Machine-learning estimates, not calculations

We ran ML-HSE on indium incorporated on the beryllium sublattice complexed with cadmium incorporated on the beryllium sublattice in wurtzite beryllium monoxide (P6_3mc) and found that its pair binding energy for neutral pair from neutral constituents (positive means attraction) is 0.21 eV.